ML-r2SCAN+U predicts that Al2Ni7O10 (space group Pmma) has a highest phonon frequency ω_max of 711 cm⁻¹.
ML-r2SCAN meta-GGA predicts that Rb2NF (space group C2/m) has a total DOS at the Fermi energy of 0.23 per eV per atom.